Surrogate-model predictions for real and hypothetical materials (not calculations):

## half-Heusler NbIrSn, Nb_Sn–Sn_Nb double antisite, charge: 0
ML-r²SCAN results
energy cost of swapping two nearby atoms: 2.72 eV

## amorphous B0.5Si0.5O0.39N0.91 on monolayer WS2
ML-r2SCAN with hybrid band edges results
remark: a learned potential made the glass; this method failed a lab check
barrier height for electrons going from the semiconductor to the insulator: 2.16 eV